# Predictions of a model fitted to DFT

| compound | symmetry | theory | remark | result |
|---|---|---|---|---|
| Tl3YCe2Se6 | C2/m | ML-r2SCAN+rVV10 | - | CBM effective mass 10.3 m_0 |
| Sb2O3(100)–Pb(001) interface | - | ML-r2SCAN+rVV10 with HSE06 band edges | - | n-type barrier height 1.16 eV |
| amorphous Nb53Zn19Se28 (at.%) | - | ML-r2SCAN+rVV10 | a learned potential made the glass | material density 7.26 g cm⁻³ |
| Nb2PtS6 bilayer | - | ML-r2SCAN+rVV10 | this method failed a lab check | work of separation W_sep 0.352 J/m2 |